## orthorhombic CaNb2O4 (calcium niobium oxide) [Pbcm], palladium on the oxygen site
ML-r2SCAN with HSE06 band edges results
remark: further charges may be stable
(0/1-) defect level above the top of the valence band: 0.65 eV

## monoclinic Li2Mn5F12 (lithium manganese fluoride) [P21/c], (010)-oriented surface, from the bulk band edges
ML-HSE06 results
VBM depth below vacuum: 6.70 eV